Surrogate-model predictions

| compound | functional | remark | work of separation [J/m²] |
|---|---|---|---|
| Im-3m Cr(100) on Im-3 IrAs3(100) | ML-r2SCAN+rVV10 | this method failed a lab check: work of separation | 3.12 |
| ZnTe(110) (F-43m)/YNiSb(110) (F-43m) | ML-r2SCAN+rVV10 | - | 1.59 |
| Ia-3 Ho2O3(110) on Cmcm CaPtO3(110) | ML-r2SCAN+rVV10 | - | 2.47 |
| Hf(0001) deposited on S-terminated Ti2SC(0001) (211 MAX structure) | ML-r2SCAN+rVV10 | this method has passed no lab check, and failed one on pairs that react | 3.46 |